Neural-network predictions for known or invented materials

ML-r2SCAN+rVV10 run on YVS4 in No. 14 finished: predicted bandgap energy = 1.3 eV
ML-PBEsol run on MoSn2 (103) in No. 139 finished: specific surface energy = 1.4 J/m^2
ML-r2SCAN with HSE06 band edges run on Fe3Si on Si(111), with S segregation (remark: this method failed a lab check) finished: n-type barrier height = 0.4 eV
ML-r2SCAN+U run on ZnVO3 in No. 63 finished: predicted bandgap energy = 2.3 eV
ML-HSE06 + SOC run on MgS0.125Te0.875/Cd0.75Mg0.25Te heterojunction, (001) orientation, at the in-plane lattice constant of MgTe (remark: this method failed a lab check) finished: valence band lineup (MgS0.125Te0.875 measured from Cd0.75Mg0.25Te) = -0.5 eV
ML-r2SCAN+rVV10 run on MnSn4Te5 (100) in No. 87 finished: ionization potential (IP) = 4.3 eV
ML-r2SCAN+rVV10 with HSE06 band edges run on Fm-3m Ir(110) on Pnma YScO3(001) (remark: this method failed a lab check) finished: n-type barrier height = 3.7 eV
ML-r2SCAN+rVV10 run on Au(001) on KCl(110) (rock salt structure) (remark: this method failed a lab check) finished: interface separation energy = 0.4 J/m^2
ML-r2SCAN run on Fe2Rh6Cu in C2/m finished: ΔE_f = 0.0 eV atom⁻¹
ML-r2SCAN+rVV10 with HSE06 band edges run on Zr2Ni(101) on InSe(0001) (P-6m2) (remark: this method failed a lab check) finished: n-type barrier height = 0.7 eV
ML-HSE06 run on CdAlO(BO3) in R-3 finished: electronic contribution to the dielectric constant = 2.7
ML-r2SCAN+rVV10 run on amorphous Si73B27 oxynitride with 90% N (remark: a learned potential made the glass) finished: gravimetric density = 2.8 g/cm3
ML-r2SCAN with HSE06 band edges run on ZrN on Si(111), with Sn segregation (remark: this method failed a lab check) finished: n-type barrier height = 0.4 eV
ML-r2SCAN run on KNbF6 in No. 225 finished: shear modulus = 6 GPa
ML-r2SCAN run on Al2ZrO5 in No. 62 finished: ε(0) = 16
ML-r2SCAN with hybrid band edges run on a-Zr0.9Ta0.1O2.05 on a 1L MoTe2 substrate (remark: a learned potential made the glass; this method failed a lab check) finished: electron tunneling barrier = 1.2 eV
ML-HSE06 run on SiC in No. 186, substitutional P impurity at the Si site (remark: further charges may be stable) finished: donor level (+/0) above E_v = 3.0 eV
ML-r2SCAN+rVV10 run on TiW2O8 (0001) in No. 164, from the bulk band edges finished: ionization potential (IP) = 9.2 eV
ML-r2SCAN run on amorphous Ga0.68Mg0.32O0.67N0.447 (remark: a learned potential made the glass) finished: formation energy per atom = -1.7 eV atom⁻¹
ML-HSE06 + SOC run on InP0.4375Sb0.5625/In0.75Al0.25As0.75Sb0.25 heterojunction, (001) orientation, at the in-plane lattice constant of GaSb (remark: this method failed a lab check) finished: conduction band lineup (In0.75Al0.25As0.75Sb0.25 measured from InP0.4375Sb0.5625) = -0.1 eV
ML-r2SCAN run on Mg2N2O7 (110) in No. 14, from the bulk band edges finished: ionization potential (IP) = 7.8 eV
ML-r2SCAN with HSE06 band edges run on CuAlSi2As4 in No. 121, substitutional C impurity at the As site (remark: further charges may be stable) finished: acceptor level (0/-) above E_v = 0.1 eV
ML-r2SCAN run on amorphous SiSrON (33.6 at.% Si, 2.1 at.% Sr, 54 at.% O and 10.3 at.% N) (remark: a learned potential made the glass) finished: predicted band gap including tail states = 3.8 eV
ML-r2SCAN+rVV10 run on bilayer SiSe2 (remark: this method failed a lab check) finished: separation energy per unit area = 0.25 J/m^2
ML-r2SCAN+rVV10 run on amorphous Ge22S41Pb37 (remark: a learned potential made the glass) finished: Young's modulus (Y) = 27 GPa
ML-HSE06 run on CuAl2AsSe2 in I-4m2, (116) surface, from the bulk band edges finished: ionization potential (IP) = 5.6 eV
ML-r2SCAN+rVV10 run on amorphous P43Sn21Te36 (remark: a learned potential made the glass) finished: formation energy per atom = 0.0 eV atom⁻¹
ML-r2SCAN run on Mg2NiAg in P4/mmm, (001) surface finished: ΔE_O* (r2SCAN) = -1.4 eV
ML-r2SCAN+rVV10 run on Mg5TeSe4 in No. 205 (remark: without LO-TO splitting) finished: ω_max(Γ) = 319 cm-1
ML-r2SCAN run on amorphous Zn40Ga33Sc27 oxide (remark: a learned potential made the glass) finished: zero-frequency dielectric constant = 14
ML-r2SCAN with HSE06 band edges run on BaMg3SiN4 in I41/a, P on Si's site, in the growth that favours it most (remark: further charges may be stable) finished: formation energy for E_F in the middle of the band gap = -0.4 eV
ML-r2SCAN run on Co7AuSb16 in No. 225 finished: electron-phonon resistivity at 300 K = 38 μΩ-cm